Estimated by a model fitted to DFT

* Pd(111) on a Hf$_{3}$Al$_{3}$C$_{5}$(0001) substrate: ML-estimated r2SCAN+rVV10 W$_{sep}$ 4.57 J/m²
* F-43m GaAs(111)B on R-3m KHoS2(0001): ML-estimated r2SCAN+rVV10 W$_{sep}$ 0.69 J/m²
* Al(001) coating on MoN(10$\bar{1}$1): ML-estimated r2SCAN+rVV10 (remark: this method has passed no lab check, and failed one on pairs that react) W$_{sep}$ 3.07 J/m²
* P-3m1 Co2AlSi2(0001) on F-43m GaAs(111)B: ML-estimated r2SCAN+rVV10 (remark: this method failed a lab check: work of separation) W$_{sep}$ 1.64 J/m²
* Ra(110) on an IrAs$_{3}$(110) substrate: ML-estimated r2SCAN+rVV10 (remark: this method failed a lab check: work of separation) W$_{sep}$ 2 J/m²
* V$_{3}$Sb(100) on a rhombohedral Ga$_{2}$O$_{3}$(10$\bar{1}$1) substrate: ML-estimated r2SCAN+rVV10 (remark: this method failed a lab check: work of separation) W$_{sep}$ 3.04 J/m²
* K(110) coating on YOF(0001): ML-estimated r2SCAN+rVV10 (remark: this method failed a lab check: a work of adhesion's change between two substrates) W$_{sep}$ 0.42 J/m²
* Pm-3m TbZn(100) on I4/mcm Ta5Si3(110): ML-estimated r2SCAN+rVV10 W$_{sep}$ 3.62 J/m²
* MoGe$_{2}$(101) on a HgCdTe$_{2}$(100) [zincblende (110)] substrate: ML-estimated r2SCAN+rVV10 (remark: this method failed a lab check: work of separation) W$_{sep}$ 1.1 J/m²
* TiGe$_{2}$(010) on a TiC(100) substrate: ML-estimated r2SCAN+rVV10 W$_{sep}$ 1.69 J/m²
* Mo$_{3}$Ge(100) on a Ni(100) substrate: ML-estimated r2SCAN+rVV10 W$_{sep}$ 4.87 J/m²
* PtSb(10$\bar{1}$1) on a ZrH$_{2}$(101) substrate: ML-estimated r2SCAN+rVV10 W$_{sep}$ 2.18 J/m²
* FeNi$_{3}$(100) on a TiSi$_{2}$(010) [Cmcm] substrate: ML-estimated r2SCAN+rVV10 W$_{sep}$ 6.07 J/m²
* V$_{2}$GaC(0001) on a Te(10$\bar{1}$0) substrate: ML-estimated r2SCAN+rVV10 (remark: this method failed a lab check: work of separation) W$_{sep}$ 3.36 J/m²
* I4/mmm Gd2BiO2(101) on P63/mmc Os(0001): ML-estimated r2SCAN+rVV10 W$_{sep}$ 2.2 J/m²
* AgYTe$_{2}$(001) on a CaAgAs(10$\bar{1}$0) substrate: ML-estimated r2SCAN+rVV10 W$_{sep}$ 1.07 J/m²
* CoAl(100) on a Ti$_{3}$AlC(110) substrate: ML-estimated r2SCAN+rVV10 W$_{sep}$ 6.2 J/m²
* Pnma Co2Si(101) on Pmmn Cu3Sn(001): ML-estimated r2SCAN+rVV10 W$_{sep}$ 3.16 J/m²
* MgSiAs$_{2}$(001) on a ZnGa$_{2}$O$_{4}$(100) substrate: ML-estimated r2SCAN+rVV10 W$_{sep}$ 2.94 J/m²
* ZrSiS(001) on a ThCl$_{4}$(101) substrate: ML-estimated r2SCAN+rVV10 (remark: this method failed a lab check: work of separation) W$_{sep}$ 0.25 J/m²
* Pm-3m PrHg(110) on I-42d CuInS2(110): ML-estimated r2SCAN+rVV10 (remark: this method failed a lab check: work of separation) W$_{sep}$ 1.87 J/m²
* Sr$_{3}$SiO(100) on a LiOH(001) substrate: ML-estimated r2SCAN+rVV10 W$_{sep}$ 0.62 J/m²
* Ba(110) coating on N-terminated Ti$_{3}$AlN(111): ML-estimated r2SCAN+rVV10 (remark: this method has passed no lab check, and failed one on pairs that react) W$_{sep}$ 1.82 J/m²
* Pd$_{20}$Te$_{7}$(11$\bar{2}$0) on a Mo(110) substrate: ML-estimated r2SCAN+rVV10 W$_{sep}$ 3.91 J/m²